Machine-learning estimates for real and hypothetical materials:

We ran ML-r²SCAN+rVV10 on Ac2Y2Hf3ScS8 [P4/nmm] and found that its Poisson's ratio (μ) is 0.28.
When Li3TaN [Cmcm] is calculated with ML-r²SCAN, the Poisson's ratio (μ) is 0.22.
We ran ML-r²SCAN on ordered Ga0.75In0.25 [Cmcm] and found that its Poisson's ratio (μ) is 0.42.
We ran ML-r²SCAN on Sc4Ru3 [C2/m] and found that its Poisson's ratio (μ) is 0.32.
When SrMnGeO5 [C2/c] is calculated with ML-r²SCAN+U, the Poisson's ratio (μ) is 0.30.
We ran ML-r²SCAN on BaZn2Ir5 [Immm] and found that its Poisson's ratio (μ) is 0.31.
We ran ML-r²SCAN on HgCdI4 [P2/m] and found that its Poisson's ratio (μ) is 0.29.
We ran ML-r²SCAN on Mo3MnTa3Si2 [P-62m] and found that its Poisson's ratio (μ) is 0.30.